Estimates from a network trained on simulations for known or invented materials (not simulated directly):

formula, symmetry, method, K_0 [GPa]
Mn4Ni10AlC4, P-4m2, ML-DFT (r2SCAN), 198
Hg₂BiI, I-42d, ML-r2SCAN+rVV10, 22
MgBr2, R-3m, ML-r2SCAN+rVV10, 21
CaY₂Ni₄Al₂, C2/m, ML-DFT (r2SCAN), 88
Ba3Mn2SiSe8S, P21, ML-r2SCAN+rVV10, 35
Tl₁₀Hg₁₄Po₃Rh₃, Amm2, ML-r2SCAN+rVV10, 40
Sc₂Ti₃Zn₄, C2/m, ML-DFT (r2SCAN), 95
Sm₂ScMnAl₂O₁₀, C2/m, ML-DFT (r2SCAN), 175
LaMgPd4Sn2, R-3m, ML-DFT (r2SCAN), 97
Ta2IrMn2Rh, Pmma, ML-DFT (PBEsol), 277
Sr₃Au₂Al₉, Immm, ML-DFT (r2SCAN), 63
Y6RuSn2, P-62m, ML-DFT (r2SCAN), 63